Formula, Symmetry, Case, Functional, Remark, Result
Ni, P6/mmm, isolated Ba impurity, ML-r2SCAN meta-GGA, -, heat of solution from its element 4.79 eV
KSc₂NbO₆, C2/m, -, ML-HSE06 hybrid DFT, -, electronic permittivity 3.32
a-In₀.₅₄Ge₀.₃₃Sn₀.₁₃Ox, -, -, ML-r²SCAN+rVV10, a learned potential made the glass, density 6.07 g/cm³
Cs₄NiI₆, Im3̄m, -, ML-HSE06 hybrid DFT, -, estimated band gap 2.87 eV